Machine-learning estimates for possibly hypothetical materials

The (010) surface of La2Mo4O15 (space group P21/c) (from the bulk band edges) was studied in ML-DFT-HSE06, where its ionization potential equals 9.04 eV.
Within ML-DFT-HSE06, the (010) surface of BaSn2Te5 (space group Pccn) (from the bulk band edges) is found to have an ionization potential of 4.68 eV.
Within ML-DFT-HSE06, the (102̄) surface of zirconium oxide ZrO₃ (space group No. 14) (from the bulk band edges) is found to have an ionization potential of 7.74 eV.
Within ML-DFT-HSE06, A-type neodymia (011̄1) (from the bulk band edges) (remark: 4f levels left out) is found to have an ionization potential of 6.15 eV.
Within ML-DFT-HSE06, the (111) surface of KAl2SbO6 (space group I4/mmm) (from the bulk band edges) is found to have an ionization potential of 7.28 eV.
The (101) surface of scandium indium nitride ScIn₄N₅ (space group No. 58) (from the bulk band edges) was studied in ML-DFT-r2SCAN, where its ionization potential equals 4.99 eV.
The (11-20) surface of BiGaO3 (space group P63cm) (from the bulk band edges) was studied in ML-DFT-HSE06, where its ionization potential equals 6.34 eV.
Within ML-DFT-HSE06, Co₅Te₄O₁₁Cl₄ (110) (space group No. 12) (from the bulk band edges) is found to have an ionization potential of 7.17 eV.
Within ML-DFT-r2SCAN, the (01-12) surface of Na2PdN2 (space group P-3m1) (from the bulk band edges) is found to have an ionization potential of 3.16 eV.
C₂₀H₁₈N₄O₄ (111) (space group No. 2) (from the bulk band edges) was studied in ML-DFT-HSE06, where its ionization potential equals 6.03 eV.
Within ML-r²SCAN+rVV10, the (011̄2) surface of silver cerium selenide AgCeSe₂ (space group No. 166) (from the bulk band edges) is found to have an ionization potential of 4.68 eV.
The (001) surface of cesium gallium sulfide Cs₃GaS₃ (space group No. 12) (from the bulk band edges) was studied in ML-DFT-HSE06, where its ionization potential equals 4.34 eV.
Within ML-DFT-HSE06, the (111̄) surface of strontium gallium tantalum oxide SrGaTaO₅ (space group No. 15) (from the bulk band edges) is found to have an ionization potential of 7.15 eV.
The (101) surface of manganese tin selenide MnSn₄Se₅ (space group No. 79) (from the bulk band edges) was studied in ML-r²SCAN+rVV10, where its ionization potential equals 4.44 eV.
Ba₉Li₁₀Y₃B₉Os₂O₃₇ (0001) (space group No. 148) (from the bulk band edges) was studied in ML-DFT-r2SCAN, where its ionization potential equals 3.58 eV.
Within ML-r²SCAN+rVV10, La₂Te₂S (110) (space group No. 72) (from the bulk band edges) is found to have an ionization potential of 5.13 eV.